ML-r2SCAN+U+rVV10 shifted to the HSE06 gap predicts that Cs3V2Br9 in P6_3/mmc, hexagonal has an estimated absorption threshold measured from the band-gap energy of 0.117 eV.
ML-r2SCAN+rVV10 shifted to the HSE06 gap predicts that H25C21N3O8 in P2_1, monoclinic has an estimated absorption threshold measured from the band-gap energy of 0.037 eV.
ML-r2SCAN+rVV10 shifted to the HSE06 gap gives C15H16INO3 in P2_1, monoclinic an estimated absorption threshold measured from the band-gap energy of 0.046 eV.
ML-r2SCAN+rVV10 shifted to the HSE06 gap gives CsKLiCl3 in Cmcm, orthorhombic an estimated absorption threshold measured from the band-gap energy of 0.118 eV.
ML-r2SCAN shifted to the HSE06 gap gives Ba13Si2Se13S3 in Pmm2, orthorhombic an estimated absorption threshold measured from the band-gap energy of 0.332 eV.
ML-r2SCAN+U shifted to the HSE06 gap gives V2MoP2O12 in P2_1/c, monoclinic an estimated absorption threshold measured from the band-gap energy of 0.076 eV.
ML-r2SCAN+rVV10 shifted to the HSE06 gap gives C12H18AgN5O3S in Pmn2_1, orthorhombic an estimated absorption threshold measured from the band-gap energy of 0.080 eV.
ML-r2SCAN+rVV10 shifted to the HSE06 gap predicts that C2H4AlBr4Cu in Pna2_1, orthorhombic has an estimated absorption threshold measured from the band-gap energy of 0.104 eV.
ML-r2SCAN+rVV10 shifted to the HSE06 gap gives K3TlAc2S6 in C2/m an estimated absorption threshold measured from the band-gap energy of 0.169 eV.
ML-r2SCAN+rVV10 shifted to the HSE06 gap predicts that ScW2S4NO22 in P6322 has an estimated absorption threshold measured from the band-gap energy of 0.078 eV.
ML-r2SCAN shifted to the HSE06 gap predicts that Na2ZnTiO4 in Cmc21 has an estimated absorption threshold measured from the band-gap energy of 0.341 eV.
ML-r2SCAN shifted to the HSE06 gap predicts that Mg3NiO4 in P321, trigonal has an estimated absorption threshold measured from the band-gap energy of 0.099 eV.